ML estimates (not first-principles results):

With ML-r2SCAN+rVV10, we obtain for Os(0001) on LaScO3(010) (orthorhombic perovskite structure) (remark: this method failed a lab check) a reversible work per unit area to separate the interface into two free surfaces of 1.4 J/m2.